K2BaCeS4 (Imma), at 300 K | ML-r2SCAN+rVV10 | tunnelling percent of conductivity 6.7
HfTa(PO4)3 (R3c), for T = 300 K | ML-r2SCAN | tunnelling percent of conductivity 47.8
Bi3ScO6 (R-3), for T = 300 K | ML-r2SCAN+rVV10 | tunnelling percent of conductivity 28.2
RhPO (P213), for T = 300 K | ML-r2SCAN | tunnelling percent of conductivity 0.0
Li4NpReSnCl14 (P-1), at 300 K | ML-r2SCAN+rVV10 | tunnelling percent of conductivity 29.8
InGaAl2S6 (C2/c), for T = 300 K | ML-r2SCAN+rVV10 | tunnelling percent of conductivity 14.5
BaVS2O8 (P21/c), for T = 300 K | ML-r2SCAN+U | tunnelling percent of conductivity 23.6
CsAl4Te3ClO15 (P1), for T = 300 K | ML-r2SCAN | tunnelling percent of conductivity 7.9
Mg2SnSe4 (Cmmm), for T = 300 K | ML-r2SCAN+rVV10 | tunnelling percent of conductivity 6.3
BiBO3 (R-3c), for T = 300 K | ML-r2SCAN+U | tunnelling percent of conductivity 18.7
Sr3IrO6 (R-3c), for T = 300 K | ML-r2SCAN | tunnelling percent of conductivity 8.7
RbNiO2 (Cmce), for T = 300 K | ML-r2SCAN | tunnelling percent of conductivity 6.3
BaZrSi2O7 (C2), for T = 300 K | ML-r2SCAN | tunnelling percent of conductivity 6.6
W4B6O15 (R3), for T = 300 K | ML-r2SCAN+U | tunnelling percent of conductivity 3.5
Ca3AlP3 (Cmce), for T = 300 K | ML-r2SCAN+rVV10 | tunnelling percent of conductivity 11.4
KAsSeO6 (P312), at 300 K | ML-r2SCAN | tunnelling percent of conductivity 1.7
Ca4Ac2CoTe3Se5 (I4), for T = 300 K | ML-r2SCAN+rVV10 | tunnelling percent of conductivity 11.3
ZnMnO(AsO4) (C2/c), at 300 K | ML-r2SCAN+U | tunnelling percent of conductivity 25.9
BaSc8Sn6O25 (P312), for T = 300 K | ML-r2SCAN | tunnelling percent of conductivity 13.2
SrCa3Si2 (P-421m), at 300 K | ML-r2SCAN | tunnelling percent of conductivity 11.4
SrIn2Se4 (I422), for T = 300 K | ML-r2SCAN+rVV10 | tunnelling percent of conductivity 6.4
BiSrO(AsO4) (P-1), at 300 K | ML-r2SCAN+U | tunnelling percent of conductivity 7.7
GdFeO3 (C2/c), for T = 300 K | ML-r2SCAN+U | tunnelling percent of conductivity 12.7
AlSeO4 (C2/m), for T = 300 K | ML-r2SCAN+U | tunnelling percent of conductivity 2.9